| crystal | space group | case | theory | remark | result |
|---|---|---|---|---|---|
| amorphous As21Ge29Te50 | - | - | ML-r²SCAN+rVV10 | a learned potential made the glass | energy of formation 0.08 eV per atom |
| TiO2(101) (P4_2/mnm)/tetragonal CuInSe2(101) | - | - | ML-r²SCAN+rVV10 | this method failed a lab check | ideal work of separation 0.58 J m⁻² |
| Ca2CuO8P2(001) surface | C2/m | from the bulk band edges | ML-DFT (r2SCAN) | - | ionization potential 6.68 eV |
| 1L MoS2 contacted by Co(0001) | - | - | ML-r²SCAN+rVV10 with HSE06 band edges | this method failed a lab check | n-type Schottky barrier height 0.68 eV |
| AgO4Ti2 | Fd-3m | - | ML-DFT (r2SCAN) | - | unscreened plasma frequency 1.75 eV |
| a-Al0.8Sr0.2O1.02N0.25 on top of 1L WSe2 | - | - | ML-r²SCAN with hybrid band edges | a learned potential made the glass; this method failed a lab check | conduction band offset (CBO, Al0.8Sr0.2O1.02N0.25 minus WSe2) 2.02 eV |
| Sb2SeSi4Te5 | P4/mnc | - | ML-r²SCAN+rVV10 | - | unscreened plasma frequency 2.04 eV |
| InS4(101) surface | Pnma | - | ML-r²SCAN+rVV10 | - | ionization potential 5.45 eV |
| Bi2FeSe4 | Fd-3m | - | ML-r²SCAN+rVV10 | - | predicted electronic band gap 0.45 eV |
| Ba2F2MgO2 | I4/mmm | - | ML-DFT (r2SCAN) | - | ΔEf -3.36 eV per atom |
| AsCo2InNb2 | I-42d | - | ML-DFT (r2SCAN) | - | average electron effective mass 1.01 m0 |
| BaMg8Pd4 | I4/mmm | - | ML-DFT (r2SCAN) | - | unscreened plasma frequency 4.56 eV |
| Ca3Ga2N4 | P21/c | - | ML-DFT (r2SCAN) | - | static dielectric constant 17.2 |
| melt-quenched amorphous tantalum aluminum tellurium oxide (Ta0.6Al0.28Te0.12O2.16) | - | - | ML-r²SCAN with HSE06's shift | a learned potential made the glass; this method failed a lab check | predicted Tauc band gap 4.57 eV |
| amorphous Al60Sc21Si19 oxynitride with 50% N | - | - | ML-r²SCAN+rVV10 | a learned potential made the glass | mass density 3.22 g/cm3 |
| Ca2FeSi2 | C2/m | - | ML-DFT (r2SCAN) | - | unscreened plasma frequency 1.02 eV |
| ordered Sn0.25Ge0.75 | P-4m2 | neutral germanium vacancy, Ge-rich | ML-DFT (r2SCAN) | - | formation enthalpy 2.07 eV |
| hexagonal Si3N4(10-10) grown on orthorhombic RuP2(010) | - | - | ML-r²SCAN+rVV10 with HSE06 band edges | - | valence band offset Ev(Si3N4) − Ev(RuP2) -1.29 eV |
| P-4m2 AlGaAs2(100) [zincblende (110)] on Fm-3m Rb2SnCl6(111) | - | - | ML-r²SCAN+rVV10 | this method failed a lab check | ideal work of separation 0.31 J m⁻² |
| Y2ZnF8 | P21/c | - | ML-DFT (r2SCAN) | - | hole eff. mass 9.5 m0 |
| ScGa2W2N4 | R-3m | - | ML-r²SCAN+rVV10 | - | K0 224 GPa |
| Mg2O8Sn3(100) surface | C2/m | - | ML-DFT (r2SCAN) | - | ionization potential 6.53 eV |
| AuIO2Sr2(01-18) surface | R-3m | - | ML-DFT (r2SCAN) | - | ionization potential 4.81 eV |
| orthorhombic perovskite-type YAlO3(010)–Cd(0001) interface | - | - | ML-r²SCAN+rVV10 | this method failed a lab check | ideal work of separation 1.42 J m⁻² |